Surrogate-model predictions for real and hypothetical materials (not simulated directly).

Within an ML model of a learned potential, a-La-Si-Mg-O-N (cation ratio La:Si:Mg = 56:40:4, N/(N+O) = 0.4) is found to have a volumetric mass density of 5.12 g/cm^3.
a-Si-Ca-La-O-N (cation ratio Si:Ca:La = 55:32:13, N/(N+O) = 0.36) was studied in an ML model of a learned potential, where its volumetric mass density equals 3.57 g/cm^3.
Within an ML model of a learned potential, a-Si-Sr-Al-O-N (cation ratio Si:Sr:Al = 72:17:11, N/(N+O) = 0.21) is found to have a volumetric mass density of 2.90 g/cm^3.
amorphous Ge91Al9 oxide was studied in an ML model of a learned potential, where its volumetric mass density equals 3.11 g/cm^3.